Estimates, from a fitted model

# ML-estimated band gap [electronvolts]; ML-estimated Debye temperature [K]; ML-estimated point of fusion [K]
HfSe0.1O1.9: 4.86, 445, 2560
RbSrAsSe3: 1.94, 167, 967
LiCu3Ti0.9Zr0.1S4: 2.18, 312, 1301
Ba0.96Bi0.04LaCuS3 (Pnma): 2.20, 264, 1536
BaMg2As1.8Eu0.2: 0.87, 279, 1614
Sr2MnGe2Se7: 2.08, 206, 1140
Te0.85S0.15 (P3_121): 0.61, 153, 659
CsSmSiO4: 6.33, 338, 1735